Estimated by a model fitted to DFT

| compound | symmetry | system | functional | remark | result |
|---|---|---|---|---|---|
| argutite (germanium dioxide) | - | Ca dopant on a Ge site adjacent to a Ga dopant on a Ge site (Ca<sub>Ge</sub>–Ga<sub>Ge</sub>) | ML-estimated hybrid DFT (HSE06) | - | binding energy of the complex ((Ca<sub>Ge</sub>-Ga<sub>Ge</sub>)<sup>1+</sup> from Ca<sub>Ge</sub><sup>1+</sup> + Ga<sub>Ge</sub><sup>0</sup>, isolated defects minus complex) 0.98 eV |
| Ge (germanium) | - | O hopping between interstitial positions, q = -2 | ML-predicted DFT (r2SCAN) | - | migration barrier 1.22 eV |
| GaSb (gallium antimonide) | - | K dopant on a Ga site adjacent to a Zr dopant on a Ga site (K<sub>Ga</sub>–Zr<sub>Ga</sub>) | ML-estimated hybrid DFT (HSE06) | - | binding energy of the complex ((K<sub>Ga</sub>-Zr<sub>Ga</sub>)<sup>1-</sup> from K<sub>Ga</sub><sup>2-</sup> + Zr<sub>Ga</sub><sup>1+</sup>, isolated defects minus complex) 0.41 eV |
| ordered Hf<sub>0.5</sub>Zr<sub>0.5</sub>O<sub>2</sub> | Pc, No. 7 | O monovacancy adjacent to interstitial N (V<sub>O</sub>–N<sub>i</sub>), an ordered alloy | ML-estimated hybrid DFT (HSE06) | shallow levels aren't counted | charge-state transition level (0/1−) referenced to the VBM 4.36 eV |
| GaN (gallium nitride) | - | interstitial Be adjacent to interstitial Be (Be<sub>i</sub>–Be<sub>i</sub>) | ML-predicted hybrid DFT (HSE06) | shallow levels aren't counted | charge-state transition level (2+/1+) referenced to the VBM 3.04 eV |
| zircon-type ZrSiO<sub>4</sub> | I4<sub>1</sub>/amd, No. 141 | As hopping between interstitial positions, q = +1 | ML-estimated hybrid DFT (HSE06) | - | migration barrier 0.67 eV |
| InGaZnO<sub>4</sub> (IGZO) | P2/m, No. 10 | S dopant on an O site adjacent to a Si dopant on a Ga site (S<sub>O</sub>–Si<sub>Ga</sub>), an ordered alloy | surrogate hybrid DFT (HSE06) | shallow levels aren't counted | charge-state transition level (3+/1+) referenced to the VBM 0.7 eV |
| Si (silicon) | - | Ta hopping between interstitial positions, q = +3 | surrogate DFT (r2SCAN) | - | migration barrier 1.78 eV |
| AlN (aluminum nitride) | - | As dopant on a N site adjacent to a Be dopant on an Al site (As<sub>N</sub>–Be<sub>Al</sub>) | surrogate hybrid DFT (HSE06) | shallow levels aren't counted | charge-state transition level (2+/1+) referenced to the VBM 0.98 eV |
| 4H-silicon carbide | - | H dopant on a Si site adjacent to a S dopant on a C site (H<sub>Si</sub>–S<sub>C</sub>) | ML-estimated hybrid DFT (HSE06) | - | binding energy of the complex ((H<sub>Si</sub>-S<sub>C</sub>)<sup>1-</sup> from H<sub>Si</sub><sup>3-</sup> + S<sub>C</sub><sup>2+</sup>, isolated defects minus complex) 4.72 eV |
| zinc-blende boron nitride | - | Sb dopant on a B site adjacent to interstitial H (Sb<sub>B</sub>–H<sub>i</sub>) | ML-estimated hybrid DFT (HSE06) | shallow levels aren't counted | charge-state transition level (1+/1−) referenced to the VBM 4.84 eV |
| rutile SnO2 | P42/mnm | Mg on Sn's site next to Y on Sn's site | estimated hybrid DFT (HSE06) | - | binding energy of the complex ((Mg<sub>Sn</sub>-Y<sub>Sn</sub>)<sup>0</sup> from Mg<sub>Sn</sub><sup>0</sup> + Y<sub>Sn</sub><sup>0</sup>, isolated defects minus complex) 1.44 eV |
| α-quartz SiO2 | P3221 | Be on Si's site next to Ga on Si's site | estimated hybrid DFT (HSE06) | - | binding energy of the complex ((Be<sub>Si</sub>-Ga<sub>Si</sub>)<sup>2-</sup> from Be<sub>Si</sub><sup>1-</sup> + Ga<sub>Si</sub><sup>1-</sup>, isolated defects minus complex) -0.25 eV |
| HfSiO<sub>4</sub> (hafnium silicate) | I4<sub>1</sub>/amd, No. 141 | Re dopant on a Si site adjacent to interstitial H (Re<sub>Si</sub>–H<sub>i</sub>) | ML-hybrid DFT (HSE06) | - | binding energy of the complex (Fermi level in the middle of the gap, isolated defects minus complex) -0.15 eV |
| β-gallium oxide | C2/m, No. 12 | Zn dopant on a Ga site adjacent to the O self-interstitial (Zn<sub>Ga</sub>–O<sub>i</sub>) | estimated hybrid DFT (HSE06) | - | binding energy of the complex ((Zn<sub>Ga</sub>-O<sub>i</sub>)<sup>1-</sup> from Zn<sub>Ga</sub><sup>1-</sup> + O<sub>i</sub><sup>0</sup>, isolated defects minus complex) 0.18 eV |
| wurtzite beryllium oxide | P6<sub>3</sub>mc, No. 186 | vanadium hopping between interstitial positions, q = +2 | estimated hybrid DFT (HSE06) | - | migration barrier 1.82 eV |